{"formula": "trigonal YMgReO6", "sg": "P-31c", "xc": "ML-r²SCAN shifted to the HSE06 gap + SOC", "refractive index at 589 nm (along c)": 2.37}
{"formula": "triclinic Ni2Mn3Nb(PO4)6", "sg": "P1", "xc": "ML-r²SCAN+U shifted to the HSE06 gap", "refractive index at 589 nm (along c)": 1.91}
{"formula": "orthorhombic K2BiBr5", "sg": "Pnma", "xc": "ML-r²SCAN+rVV10 shifted to the HSE06 gap", "refractive index at 589 nm (along c)": 2.10}
{"formula": "orthorhombic Lu2InGaSe5", "sg": "Cmc21", "xc": "ML-r²SCAN+rVV10 shifted to the HSE06 gap", "refractive index at 589 nm (along c)": 3.37}
{"formula": "rhombohedral Na2InScF6", "sg": "R3", "xc": "ML-r²SCAN shifted to the HSE06 gap", "refractive index at 589 nm (along c)": 1.61}
{"formula": "trigonal HgZnNiF6", "sg": "P-31c", "xc": "ML-r²SCAN+U shifted to the HSE06 gap", "refractive index at 589 nm (along c)": 1.61}
{"formula": "trigonal RbBiO2", "sg": "P-3", "xc": "ML-r²SCAN shifted to the HSE06 gap", "refractive index at 589 nm (along c)": 1.95}
{"formula": "Na2Li2PbO4", "sg": "C2/m", "xc": "ML-r²SCAN shifted to the HSE06 gap", "refractive index at 589 nm (along c)": 1.95}
{"formula": "orthorhombic RhTaS4", "sg": "Pmn21", "xc": "ML-r²SCAN+rVV10 shifted to the HSE06 gap", "refractive index at 589 nm (along c)": 3.27}
{"formula": "orthorhombic RbLiThO3", "sg": "Cmcm", "xc": "ML-r²SCAN shifted to the HSE06 gap", "refractive index at 589 nm (along c)": 1.83}
{"formula": "MgHfF6", "sg": "Cmme", "xc": "ML-r²SCAN shifted to the HSE06 gap", "refractive index at 589 nm (along c)": 1.47}
{"formula": "monoclinic Mg2Zn2SiGe5As10", "sg": "P21/c", "xc": "ML-r²SCAN shifted to the HSE06 gap", "refractive index at 589 nm (along c)": 4.12}
{"formula": "trigonal HgZnS2", "sg": "P3m1", "xc": "ML-r²SCAN shifted to the HSE06 gap", "refractive index at 589 nm (along c)": 2.79}
{"formula": "rhombohedral CrSr3O8", "sg": "R-3m", "xc": "ML-r²SCAN+rVV10 shifted to the HSE06 gap", "refractive index at 589 nm (along c)": 2.53}
{"formula": "tetragonal C24H20GaCl4P", "sg": "I-4", "xc": "ML-r²SCAN+rVV10 shifted to the HSE06 gap", "refractive index at 589 nm (along c)": 1.80}
{"formula": "orthorhombic InGeSiP", "sg": "Pmm2", "xc": "ML-r²SCAN+rVV10 shifted to the HSE06 gap", "refractive index at 589 nm (along c)": 4.05}
{"formula": "tetragonal Rb2(N3)I", "sg": "P4/mbm", "xc": "ML-r²SCAN+rVV10 shifted to the HSE06 gap", "refractive index at 589 nm (along c)": 1.71}
{"formula": "trigonal AgCoIrF6", "sg": "P-31c", "xc": "ML-r²SCAN+U shifted to the HSE06 gap", "refractive index at 589 nm (along c)": 1.64}
{"formula": "triclinic K2Np3Se2O14", "sg": "P-1", "xc": "ML-r²SCAN+U shifted to the HSE06 gap", "refractive index at 589 nm (along c)": 1.90}
{"formula": "K2GeF6", "sg": "P1", "xc": "ML-r²SCAN shifted to the HSE06 gap", "refractive index at 589 nm (along c)": 1.40}
{"formula": "BaAg2SiO4", "sg": "I222", "xc": "ML-r²SCAN shifted to the HSE06 gap", "refractive index at 589 nm (along c)": 1.98}
{"formula": "rhombohedral Lu2(SiN2)3", "sg": "R32", "xc": "ML-r²SCAN shifted to the HSE06 gap", "refractive index at 589 nm (along c)": 2.25}
{"formula": "NiW2F8", "sg": "C2/m", "xc": "ML-r²SCAN+U shifted to the HSE06 gap", "refractive index at 589 nm (along c)": 1.74}
{"formula": "tetragonal NiHfPO6", "sg": "P42nm", "xc": "ML-r²SCAN+U shifted to the HSE06 gap", "refractive index at 589 nm (along c)": 2.50}
{"formula": "SbCCl", "sg": "Pnma", "xc": "ML-r²SCAN shifted to the HSE06 gap + SOC", "refractive index at 589 nm (along c)": 2.77}
{"formula": "KBa3Gd4BrO12", "sg": "P-1", "xc": "ML-r²SCAN shifted to the HSE06 gap", "refractive index at 589 nm (along c)": 1.96}
{"formula": "orthorhombic Rb2TiSeO2", "sg": "Cmcm", "xc": "ML-r²SCAN+rVV10 shifted to the HSE06 gap", "refractive index at 589 nm (along c)": 2.24}
{"formula": "monoclinic CsBiCaBr6", "sg": "C2/c", "xc": "ML-r²SCAN+rVV10 shifted to the HSE06 gap", "refractive index at 589 nm (along c)": 1.93}
{"formula": "orthorhombic NiCoGeO4", "sg": "Cmm2", "xc": "ML-r²SCAN+U shifted to the HSE06 gap", "refractive index at 589 nm (along c)": 2.01}
{"formula": "orthorhombic SrAg2SiO4", "sg": "I222", "xc": "ML-r²SCAN shifted to the HSE06 gap", "refractive index at 589 nm (along c)": 1.99}
{"formula": "monoclinic Cs8Sr6LiSnBr23", "sg": "P21", "xc": "ML-r²SCAN+rVV10 shifted to the HSE06 gap", "refractive index at 589 nm (along c)": 1.79}
{"formula": "Ba2O(N3)F", "sg": "C2/c", "xc": "ML-r²SCAN+rVV10 shifted to the HSE06 gap", "refractive index at 589 nm (along c)": 1.86}